These calculated values have been blurred a little, so none is exact

Compound, Case, Method, Result
monoclinic HfO2, Ti_Hf–F_O complex, approximate HSE06 hybrid DFT, "E_bind (F_O[+] + Ti_Hf[0] -> (F_O-Ti_Hf)[+], positive if bound) -0.11 eV"
4H-SiC, H_i–H_i complex, approximate HSE06 hybrid DFT, "E_bind (Fermi energy at the valence band edge, positive if bound) -0.46 eV"